| crystal | space group | case | method | E_f [eV] |
|---|---|---|---|---|
| monoclinic KNpO4Rb2 | C2/m, No. 12 | neutral V_O, O-rich | ML-GGA-PBEsol | 4.83 |
| RaSr3Ti4O12 | I4mm | neutral Ti vacancy, Ti-rich | ML-r²SCAN | 13.97 |
| tetragonal BaHf2LaN4 | P4mm, No. 99 | neutral V_N, N-rich | ML-r²SCAN | 3.89 |
| cubic ordered Hg0.25Zn0.75Te | P-43m, No. 215 | neutral V_Hg, Hg-rich | ML-r²SCAN+rVV10 | 1.55 |
| Y2Hf4CN | P1 | neutral Y vacancy, Y-rich | ML-r²SCAN | 3.20 |
| tetragonal CdSiAs2 (cadmium silicon arsenide) | I-42d, No. 122 | neutral V_As, As-rich | ML-r²SCAN | 2.61 |
| orthorhombic Bi2CsInSb2 | Pnma, No. 62 | neutral V_Bi, Bi-rich | ML-r²SCAN+rVV10 | 1.20 |
| monoclinic ErNi10RhSi2W31 | P2/m, No. 10 | neutral V_Er, Er-rich | ML-r²SCAN | 4.00 |
| Ti3ZnIn2Fe12 | P4/mmm | neutral Fe vacancy, Fe-rich | ML-r²SCAN | 1.02 |
| CaInO | P-62m | neutral Ca vacancy, Ca-rich | ML-r²SCAN | 3.76 |
| cubic ordered In0.875Ga0.125Sb | F-43m, No. 216 | neutral V_Ga, Ga-rich | ML-r²SCAN+rVV10 | 2.10 |
| monoclinic AgLuS3Sr | C2/m, No. 12 | neutral V_S, S-rich | ML-r²SCAN+rVV10 | 2.65 |
| monoclinic MgSc2Te4 | C2/m, No. 12 | neutral V_Mg, Mg-rich | ML-r²SCAN+rVV10 | 3.12 |
| B5P3Se3 | Pmm2 | neutral B vacancy, B-rich | ML-r²SCAN+rVV10 | 1.95 |
| rhombohedral Cs2HgPd2 | R-3m, No. 166 | neutral V_Cs, Cs-rich | ML-r²SCAN | 1.43 |
| hexagonal SSb | P63/mmc, No. 194 | neutral V_Sb, Sb-rich | ML-r²SCAN | 0.19 |